Surrogate-model predictions for possibly hypothetical materials (not first-principles results):

amorphous Mg47S36Se17
functional: ML-r2SCAN
remark: a learned potential made the glass
static dielectric constant: 10.2

amorphous Si18Ge41Se41
functional: ML-r2SCAN
remark: a learned potential made the glass
static dielectric constant: 14.9

a-Hf₁₆.₃Sr₁₅.₁Ca₁₀.₅O₅₈.₂
functional: ML-r2SCAN
remark: a learned potential made the glass
static dielectric constant: 14.7

a-Si₂₂.₇La₁₂.₈O₆₄.₅
functional: ML-r2SCAN
remark: a learned potential made the glass
static dielectric constant: 10.7

a-Lu₁₁.₇P₁₁.₄Ti₁₀.₄O₆₆.₆
functional: ML-r2SCAN
remark: a learned potential made the glass
static dielectric constant: 12.5

amorphous Al53Ti27Sb20 oxide
functional: ML-r2SCAN
remark: a learned potential made the glass
static dielectric constant: 13.6

amorphous Th50Ni25Zn25 oxide
functional: ML-r2SCAN
remark: a learned potential made the glass
static dielectric constant: 17.9

a-Al₂₃.₉Hf₈.₂Si₅.₂O₆₂.₇
functional: ML-r2SCAN
remark: a learned potential made the glass
static dielectric constant: 9.9

a-Ga₁₈.₃Zn₁₂.₆Si₉.₇O₅₉.₄
functional: ML-r2SCAN
remark: a learned potential made the glass
static dielectric constant: 9.5

a-SiC (2.481 g/cc)
functional: ML-r2SCAN
remark: a learned potential made the glass
static dielectric constant: 12.0

amorphous Zn25S75
functional: ML-r2SCAN
remark: a learned potential made the glass
static dielectric constant: 7.9

a-Si₂₃.₃B₁₂O₆₄.₇
functional: ML-r2SCAN
remark: a learned potential made the glass
static dielectric constant: 3.64